Estimated by a model fitted to DFT

Crystal & Space group & System & Theory & Migration barrier [eV] \\
\hline
GeO2 & P42/mnm & Nb migration by the vacancy mechanism, rutile, on Ge's site, paired with a vacancy of Ge, charge -3 & estimated r²SCAN & 3.28 \\
gallium phosphide & - & interstitial S (S$_\text{i}$) diffusion, charge state +2 & surrogate r²SCAN & 1.12 \\
monoclinic zirconia & No. 14 & interstitial Sb (Sb$_\text{i}$) diffusion, charge state +1 & ML-predicted HSE06 & 2.25 \\
θ-alumina & No. 12 & interstitial W (W$_\text{i}$) diffusion, charge state 0 & ML-r²SCAN & 0.94 \\
fluorite-type calcium fluoride & No. 225 & As–vacancy pair moving on the F sublattice, charge state -1 & estimated HSE06 & 2.22 \\
3C-silicon carbide & No. 216 & interstitial Ta (Ta$_\text{i}$) diffusion, charge state +3 & surrogate r²SCAN & 2.14 \\
rock salt zirconium nitride & No. 225 & Li–vacancy pair moving on the N sublattice & ML-estimated r²SCAN & 3.26 \\
germanium & - & Ta–vacancy pair moving on the Ge sublattice, charge state +2 & surrogate HSE06 & 1.65 \\
C54 titanium disilicide & No. 70 & Te–vacancy pair moving on the Ti sublattice & estimated r²SCAN & 4.19 \\
ordered zinc blende GeSi & No. 216 & interstitial Cd (Cd$_\text{i}$) diffusion, charge state +2 & ML-r²SCAN & 0.57 \\
zinc selenide & - & interstitial C (C$_\text{i}$) diffusion, charge state 0 & ML-predicted r²SCAN & 0.91 \\
cadmium telluride & - & interstitial Mn (Mn$_\text{i}$) diffusion, charge state +2 & ML-predicted r²SCAN & 0.54 \\
magnesium oxide & - & Cl–vacancy pair moving on the O sublattice, charge state +1 & ML-predicted r²SCAN & 4.73 \\
TaC & Fm-3m & Sn migration by the vacancy mechanism, rock-salt, on C's site, paired with a vacancy of C & ML-r²SCAN & 4.29 \\
GaN & P63mc & Br migration by the vacancy mechanism, wurtzite, on N's site, paired with a vacancy of N, charge -1 & surrogate r²SCAN & 4.27 \\
rock salt titanium carbide & No. 225 & Ca–vacancy pair moving on the Ti sublattice & ML-predicted r²SCAN & 4.71 \\